Estimated by a model fitted to DFT

- Pm-3m TaIr3(100) on Fm-3m Co2FeAl(110): estimated r2SCAN+rVV10 ideal work of separation (W_sep) 5.3 J/m²
- film of cubic YP(100) on cubic HfIr3(110): estimated r2SCAN+rVV10 ideal work of separation (W_sep) 3.4 J/m²
- film of monoclinic Nb2Se(100) on cubic Rh(111): estimated r2SCAN+rVV10 ideal work of separation (W_sep) 3.4 J/m²
- P42/mnm TaO2(110) on R-3m Bi2Se3(0001): estimated r2SCAN+rVV10 (remark: this method failed a lab check: work of separation) ideal work of separation (W_sep) 0.6 J/m²
- film of orthorhombic Mo2C(101) on orthorhombic Pt2Ge3(100): estimated r2SCAN+rVV10 ideal work of separation (W_sep) 3.9 J/m²
- Pnma PtSi(100) on P42/nmc HfO2(001): estimated r2SCAN+rVV10 (remark: this method failed a lab check: work of separation) ideal work of separation (W_sep) 1.2 J/m²
- film of cubic Cu(111) on tetragonal CoPt(101): estimated r2SCAN+rVV10 ideal work of separation (W_sep) 3.6 J/m²
- film of Ce(111) on CaO(001): estimated r2SCAN+rVV10 (remark: this method failed a lab check: a work of adhesion's change between two substrates) separation work 1 J/m²
- Zn(0001) on ZrO2(100) (polar orthorhombic hafnia structure): estimated r2SCAN+rVV10 (remark: this method failed a lab check: a work of adhesion's change between two substrates) separation work 0.6 J/m²
- film of rhombohedral Bi(01-12) on tetragonal ZnF2(101): estimated r2SCAN+rVV10 (remark: this method failed a lab check: work of separation) ideal work of separation (W_sep) 0.3 J/m²
- film of cubic Nb3Pt(110) on cubic PrMg2(110): estimated r2SCAN+rVV10 ideal work of separation (W_sep) 3.4 J/m²
- Pbcn BiVO4(010) on Pnna GeAsSe(001): estimated r2SCAN+rVV10 ideal work of separation (W_sep) 0.3 J/m²
- film of cubic Co2FeGa(111) on tetragonal Zr2Ni(211): estimated r2SCAN+rVV10 ideal work of separation (W_sep) 4.6 J/m²
- film of hexagonal YSi2(11-20) on cubic PtAl(110): estimated r2SCAN+rVV10 ideal work of separation (W_sep) 2.7 J/m²
- film of orthorhombic Ni3B(001) on orthorhombic SrSn(010): estimated r2SCAN+rVV10 ideal work of separation (W_sep) 2.1 J/m²
- film of cubic Pt(110) on orthorhombic Ag3PS4(010): estimated r2SCAN+rVV10 (remark: this method failed a lab check: work of separation) ideal work of separation (W_sep) 1.8 J/m²
- film of tetragonal SmSF(001) on hexagonal BaAgP(10-10): estimated r2SCAN+rVV10 ideal work of separation (W_sep) 0.6 J/m²
- Fm-3m YSe(100) on P6/mmm TaB2(0001): estimated r2SCAN+rVV10 ideal work of separation (W_sep) 2.7 J/m²
- film of Fe(110) on corundum-type In2O3(01−12): estimated r2SCAN+rVV10 (remark: this method failed a lab check: a work of adhesion's change between two substrates) separation work 2.5 J/m²
- film of rhombohedral MnTiO3(0001) on orthorhombic RuSb2(110): estimated r2SCAN+rVV10 ideal work of separation (W_sep) 0.7 J/m²
- I41/amd YSi2(101) on Cmcm ZrGe2(010): estimated r2SCAN+rVV10 ideal work of separation (W_sep) 2.4 J/m²
- P6/mmm VB2(10-12) on F-43m GaP(110): estimated r2SCAN+rVV10 (remark: this method failed a lab check: work of separation) ideal work of separation (W_sep) 2.2 J/m²
- Fm-3m ThN(111) on P-3m1 Ti2O(0001): estimated r2SCAN+rVV10 ideal work of separation (W_sep) 4.7 J/m²
- film of tetragonal In(001) on monoclinic LuTaO4(11-1): estimated r2SCAN+rVV10 (remark: this method failed a lab check: work of separation) ideal work of separation (W_sep) 0.4 J/m²